# Surrogate-model predictions for possibly hypothetical materials (not calculations)

ML-r²SCAN+rVV10 gives Ba2In7Ge10As7 in P1 a magnetic moment of 0.000 Bohr magnetons per atom.
ML-r²SCAN+rVV10 gives orthorhombic RbLiBr2 in Cmcm an electron DOS effective mass of 0.37 mₑ.
ML-r²SCAN + spin-orbit coupling predicts that C11H12Cl3TmO3 in P-1 has a magnitude of the conduction-band spin splitting of 0.0 meV.
ML-r²SCAN gives orthorhombic Y3Sr2In3 in Immm a B/G ratio of 1.75.
ML-r²SCAN gives orthorhombic BaLa14Ga7Si4Pt20 in Cmm2 a real permittivity ε′ at 633 nm of 0.9.
ML-r²SCAN predicts that rhombohedral SrRhSi2 in R-3m has an RMS Fermi velocity of 6.67 ×10⁵ m/s.
ML-r²SCAN+rVV10 gives trigonal CdAgLaBr6 in P-31c an electron DOS effective mass of 0.55 mₑ.
ML-r²SCAN gives tetragonal CaMg5Pd6 in P4/mmm a magnetic moment of 0.000 Bohr magnetons per atom.
ML-r²SCAN+rVV10 gives orthorhombic Sr2BaSSb in Cmc21 a longitudinal sound velocity of 3.68 km s⁻¹.
ML-r²SCAN gives tetragonal Mg2Co2Sb in P4/mbm a reflectance at 450 nm of 53.5 %.
ML-r²SCAN with HSE06 band edges predicts that a Li-for-Cd substitution (Li_Cd) in cubic CdZn7Se8 in F-43m (under the most favorable growth conditions for the defect) (remark: further charges may be stable) has a formation energy E_f of the defect with charge 0 for a Fermi level at the top of the valence band of 0.90 eV.
ML-r²SCAN+U gives orthorhombic CaCe7Sc7W9O48 in Cmmm a hole DOS mass m_dh of 14.3 mₑ.
ML-r²SCAN gives monoclinic MgZn2Cu2 in C2/m an imaginary part of the interband dielectric function at 0.75 eV of 29.0.
ML-r²SCAN predicts that V7Rh in I4/mmm has a negative ratio of transverse to axial strain of 0.353.
ML-r²SCAN predicts that monoclinic La6CoRh2 in P21/c has a characteristic Debye temperature Θ of 145 K.
ML-r²SCAN+rVV10 gives amorphous Si50Ge35Co8B7 oxide (remark: a learned potential made the glass) a cation coordination number (mean) of 3.97.